MoNaFr2F6 (P1) (at 300 K) was studied in ML-r²SCAN+U, where its 50% quantile of the κL-weighted phonon frequency distribution equals 26.7 cm⁻¹.
MnRb6S4 (P63mc) (at 300 K) was studied in ML-r²SCAN+rVV10, where its 50% quantile of the κL-weighted phonon frequency distribution equals 25.2 cm⁻¹.
Within ML-r2SCAN meta-GGA, AgZnF6 (P21/c) (at 300 K) is found to have a 50% quantile of the κL-weighted phonon frequency distribution of 55.2 cm⁻¹.
Within ML-r²SCAN+U, HfMnMg2O6 (R3) (at 300 K) is found to have a 50% quantile of the κL-weighted phonon frequency distribution of 70.3 cm⁻¹.
CrCaP2O7 (P-1) (at 300 K) was studied in ML-r²SCAN+U, where its 50% quantile of the κL-weighted phonon frequency distribution equals 73.2 cm⁻¹.
Within ML-r2SCAN meta-GGA, Zn12BaGe4O21 (Pc) (at 300 K) is found to have a 50% quantile of the κL-weighted phonon frequency distribution of 40.5 cm⁻¹.
ZnMg2S3 (P63/mcm) (at 300 K) was studied in ML-r2SCAN meta-GGA, where its 50% quantile of the κL-weighted phonon frequency distribution equals 74.4 cm⁻¹.
Li3AlZn6Ga2S12 (R-3) (at 300 K) was studied in ML-r2SCAN meta-GGA, where its 50% quantile of the κL-weighted phonon frequency distribution equals 39.5 cm⁻¹.
PSbO5 (C2/c) (at 300 K) was studied in ML-r2SCAN meta-GGA, where its 50% quantile of the κL-weighted phonon frequency distribution equals 70.4 cm⁻¹.
InTa3Li9SrSe11S3 (R3m) (at 300 K) was studied in ML-r²SCAN+rVV10, where its 50% quantile of the κL-weighted phonon frequency distribution equals 29.5 cm⁻¹.
Nb2Co2AlSb (I-42d) (at 300 K) was studied in ML-r2SCAN meta-GGA, where its 50% quantile of the κL-weighted phonon frequency distribution equals 84.1 cm⁻¹.
AlVIr2 (Fm-3m) (at 300 K) was studied in ML-r2SCAN meta-GGA, where its 50% quantile of the κL-weighted phonon frequency distribution equals 90 cm⁻¹.
Within ML-r²SCAN+rVV10, GaSiS3 (P-31m) (at 300 K) is found to have a 50% quantile of the κL-weighted phonon frequency distribution of 44.8 cm⁻¹.
Within ML-r2SCAN meta-GGA, HgP3 (C2/m) (at 300 K) is found to have a 50% quantile of the κL-weighted phonon frequency distribution of 60.7 cm⁻¹.
Within ML-r2SCAN meta-GGA, WIn2N4 (I-4) (at 300 K) is found to have a 50% quantile of the κL-weighted phonon frequency distribution of 58.0 cm⁻¹.
YLiRb2Sb2 (Ibam) (at 300 K) was studied in ML-r²SCAN+rVV10, where its 50% quantile of the κL-weighted phonon frequency distribution equals 31.9 cm⁻¹.
zinc hexafluorogermanate (R-3) (at 300 K) was studied in ML-r²SCAN+U, where its 50% quantile of the κL-weighted phonon frequency distribution equals 63.3 cm⁻¹.
spinel MnSc2Se4 (at 300 K) was studied in ML-r²SCAN+rVV10, where its 50% quantile of the κL-weighted phonon frequency distribution equals 36.7 cm⁻¹.
Within ML-r2SCAN meta-GGA, Ga11B6NO16 (Cc) (at 300 K) is found to have a 50% quantile of the κL-weighted phonon frequency distribution of 36.4 cm⁻¹.
Within ML-r2SCAN meta-GGA, AuZnF6 (P21/c) (at 300 K) is found to have a 50% quantile of the κL-weighted phonon frequency distribution of 45.9 cm⁻¹.
Na4SbPbF13 (P21/c) (at 300 K) was studied in ML-r2SCAN meta-GGA, where its 50% quantile of the κL-weighted phonon frequency distribution equals 35.1 cm⁻¹.
Within ML-r2SCAN meta-GGA, CdCu2O4 (I41/a) (at 300 K) is found to have a 50% quantile of the κL-weighted phonon frequency distribution of 61.5 cm⁻¹.
Na2CrF5 (Immm) (at 300 K) was studied in ML-r2SCAN meta-GGA, where its 50% quantile of the κL-weighted phonon frequency distribution equals 74.2 cm⁻¹.
CdAg2O4 (I41/a) (at 300 K) was studied in ML-r2SCAN meta-GGA, where its 50% quantile of the κL-weighted phonon frequency distribution equals 55.5 cm⁻¹.